Crystal	Space group	System	Theory	Remark	Result
Sr3La3Ag3GeS4O7	P63	-	ML-r2SCAN+rVV10	-	effective hole mass 1.67 mₑ
Ba0.5Sr0.5ZrO3/SrHfO3 on SrTiO3(001)	-	-	an ML model of a dielectric-dependent hybrid + spin-orbit coupling	this method failed a lab check	CBO (SrHfO3 relative to Ba0.5Sr0.5ZrO3) 0.81 eV
Pd4Tl3	R-3	-	ML-r²SCAN	-	estimated band gap Eg 0.00 eV
alpha-cadmium diphosphide	-	neutral Cd monovacancy, in the cadmium-rich limit	ML-r²SCAN	-	formation enthalpy 3.00 eV
Ir3In3P4	Im-3m	-	ML-r²SCAN	-	estimated band gap Eg 0.00 eV
Ta2Pd3Pt3	P-4m2	neutral Ta monovacancy, in the tantalum-rich limit	ML-r²SCAN	-	formation enthalpy 2.25 eV
Li2GaBiTi2O8	P212121	-	ML-r²SCAN	-	estimated band gap Eg 3.12 eV
TiInCuSeS2	P21/m	-	ML-r2SCAN and r2SCAN+rVV10	-	static εr 61.5
C15H14N4O	P21	-	ML-HSE	-	estimated band gap Eg 3.70 eV
La6As5Pd2S5	P-62m	-	ML-r²SCAN	-	bulk modulus K 78 GPa
Mn2SbTe2 homobilayer	-	-	ML-r2SCAN+rVV10	this method failed a lab check	work of separation W_sep 0.441 J m-2
Zn4Cu8Pt3O15	Fmmm	-	ML-HSE	-	estimated band gap Eg 1.90 eV
CsInSiO4	C2221	Cs-site Pm, growth conditions giving the lowest defect formation energy	ML-r2SCAN with HSE06 band edges	further charges may be stable	ΔHf (EF = E_VBM + Eg/2) 0.98 eV
TaCo5Ag7	Fmmm	-	ML-r²SCAN	-	ωp 3.77 eV
Ag4Al5	P-1	-	ML-r²SCAN	-	bulk modulus K 100 GPa
Ba5Sb4(001) grown on BiNbO4(100)	-	-	ML-r2SCAN+rVV10	this method failed a lab check	W_sep 1.13 J m-2